crystal  symmetry  theory  result
Y in Ag at 700 K  -  ML-r2SCAN meta-GGA  GB segregation free energy -0.4 eV
Y2Rh6C  Fm-3m, cubic  ML-r2SCAN meta-GGA  K0 196 GPa